Estimates, from a fitted model

ML-estimated electrical resistivity [μΩ·cm]:
Ho6ZnTe2, 146
Cr15Ga2La2, 125
Zr3GeC2, 36.1
La0.3Lu0.7As, 113
P6/mmm Al9Mn2Ba, 124
BiMn2H, 247
Na1.74Cu0.06Ta6Te6, 199
HfMgZrN, 39.6
Rh1.08Ga0.1Ge0.9, 84
Ba4EuNi4As6, 136
Mn4PrP12, 263
GdAl1.4Si0.6, 83
Bi8Ir2O, 242
Rh2SrP4, 169
MgTaSb, 106
In0.95Sb0.05Ni3, 99
WBa4, 128
Pnma Ca3Li5N, 14.5
P6/mmm Ga0.8544Sn0.0356B2, 16.3
TmCo9As4, 243
Ti0.0712Al0.8188B2, 10.4
Rh6Sn5, 84
NdAl0.96Si1.04, 56
ruthenium dinitride, 54